# Values estimated by a neural network for materials that may not exist

Q: What does ML-DFT-r2SCAN give for Ti3VS (P-1, #2)?
A: The highest plasma frequency is 2.02 eV.

Q: What does ML-r²SCAN+rVV10 give for a CsAu (110)/GeSe (001) stack?
A: The interface dipole is -1.80 eV.